Surrogate-model predictions

tetragonal Pb₂ZrTiO₆ (110) [perovskite (100)] deposited on cubic Rb₂Se (110)
functional: ML-estimated r²SCAN+rVV10
work of separation per unit area: 0.85 J m⁻²

orthorhombic ScGe₂ (021) deposited on α-Pt₂Si (112)
functional: ML-estimated r²SCAN+rVV10
work of separation per unit area: 2.4 J m⁻²